ML-r2SCAN meta-GGA gives largely disordered NiMo on amorphous Al2O3 with 4.5 O/nm² between them (remark: a learned potential made the glass; this method failed a lab check) an effective metal work function of 4.77 eV.
ML-r2SCAN meta-GGA predicts that As2CoNiPr (I222) has a formation energy per atom of -0.80 eV atom⁻¹.
ML-r²SCAN with HSE06 band edges gives praseodymium incorporated on the lanthanum sublattice in La8MgO26Si6Sr (P3) (under the most favorable growth conditions for the defect) (remark: further charges may be stable) a midgap formation energy of -0.01 eV.
ML-r2SCAN meta-GGA gives amorphous Mg65K35 oxide (remark: a learned potential made the glass) a zero-frequency dielectric constant of 9.4.